Estimates, from a fitted model

For each compound: ML-estimated melting point [K]; ML-estimated elastic modulus [GPa]; ML-estimated enthalpy of formation [eV/atom]
PrNi13 is 1600, 193, -0.12
Hf0.75Pt0.25 is 2100, 125, -0.68
PdBRh2 is 1600, 201, -0.29
YbCu3 is 1100, 86, -0.16
NdRb3P2Cl12 is 620, 16.2, -1.7
La2Lu3Sc3MoO15 is 2100, 187, -3.6
AuPPt is 1200, 104, -0.29
KTa3S3 is 1700, 86, -1.1